## Pr5Pd4As4 (space group #87)
ML-DFT (r2SCAN) results
average elastic wave velocity vm: 2.49 km s⁻¹